Surrogate-model predictions

Crystal; Space group; System; Method; Remark; Result
monoclinic HZO; Pc; pair made of Hf-site Mg and antisite O on the Hf sublattice, ordered mixed crystal; surrogate HSE06; -; complex binding energy ((Mg_Hf-O_Hf)^× formed from Mg_Hf′′ + O_Hf^••, energy cost of separating the pair) 1.33 eV
germanium; -; pair made of a substitutional Bi dopant and a substitutional Pt dopant; ML-HSE06; shallow levels aren't counted; trap level Et − Ev (1+/0) 0.2 eV
cubic carbon; Fd-3m; pair made of the vacancy and interstitial Na; surrogate HSE06; shallow levels aren't counted; trap level Et − Ev (1+/0) 0.82 eV
tungstenite (tungsten disulfide); P63/mmc; pair made of W-site La and W-site Sb; ML-HSE06; shallow levels aren't counted; trap level Et − Ev (2-/3-) 1.35 eV